Estimated by a model fitted to DFT

1. diamond cubic Si in Fd-3m, Sr_Si substitution beside Bi at a Si site: surrogate HSE06 binding energy of the complex formed via Bi_Si(+1) + Sr_Si(-1) → Bi_Si–Sr_Si(0) 0.9 eV
2. 4H-SiC in P63mc, nearest-neighbour pair of a single F interstitial and a single Ni interstitial: surrogate HSE06 (remark: shallow levels aren't counted) 0/-1 thermodynamic level (from VBM) 1.64 eV
3. alpha-Al2O3 in R-3c, interstitial vanadium (V, which isn't a vacancy) next to interstitial vanadium (V, which isn't a vacancy): ML-HSE06 binding energy (positive if they attract) (vanadium_i(0) + vanadium_i(0) → vanadium_i–vanadium_i(0)) 1.94 eV
4. β-Ga2O3, Cl replacing an O atom paired with substitutional Te on the O sublattice: ML-predicted HSE06 (remark: shallow levels aren't counted) E(+5/+3) − E_VBM 0.62 eV
5. ZrO2, Zr-site Fe with an adjacent Zr vacancy [-3], monoclinic: estimated r2SCAN migration energy 2.89 eV
6. TiO2 in I41/amd, +2 state of the Co interstitial, anatase: surrogate r2SCAN energy barrier for diffusion (excluding formation) 0.79 eV
7. α-quartz SiO2, Ca_Si-Li_i complex: ML-HSE06 (remark: shallow levels aren't counted) ε(+2/+1) − E_V 0.35 eV
8. SiGe, ordered as zinc blende (the real alloy is random), phosphorus in place of one germanium atom paired with interstitial potassium: surrogate HSE06 binding energy (positive if they attract) (P_Ge(+1) + K_i(+1) → P_Ge–K_i(+2)) -0.35 eV
9. rock-salt MgO, nearest-neighbour pair of substitutional Be on the Mg site and an empty Mg lattice site: ML-predicted HSE06 (remark: shallow levels aren't counted) energy of the 0/-1 transition above the valence band top 0.87 eV
10. monoclinic HfO2, nearest-neighbour configuration of a single Zr atom replacing Hf and O at a site normally held by Hf: ML-estimated HSE06 (remark: shallow levels aren't counted) 0/-1 level, VBM-referenced 3.15 eV
11. zincite (ZnO), In_Zn substitution paired with interstitial Co: estimated HSE06 (remark: shallow levels aren't counted) position of the +3/+2 level above the VBM 0.7 eV
12. C in Fd-3m, C-site Mn with an adjacent C vacancy in the -1 charge state, diamond-cubic: estimated r2SCAN hopping barrier for long-range diffusion 7.64 eV
13. zinc-blende ZnTe, Sn_Zn-V_Zn pair in charge state 0: ML-HSE06 energy barrier for diffusion (excluding formation) 1.59 eV
14. wurtzite AlN, W-on-Al substitution directly beside an extra H atom between lattice sites: ML-estimated HSE06 binding energy (positive if they attract) (W_Al(0) + H_i(+1) → W_Al–H_i(+1)) 2.14 eV
15. wurtzite GaN, scandium on the gallium site paired with a nitrogen interstitial: surrogate HSE06 (remark: shallow levels aren't counted) thermodynamic charge transition level (+2/+1) from the valence band 0.4 eV
16. HfZrO4 in Pc, Cr atom at an interstitial site beside C replacing an O atom, an ordered alloy: surrogate HSE06 (remark: shallow levels aren't counted) E(+8/+6) − E_VBM 2.1 eV
17. germanium, Bi on Ge's site next to Te on Ge's site: ML-estimated HSE06 (remark: shallow levels aren't counted) +3/+1 charge-state transition energy above the VBM 0.24 eV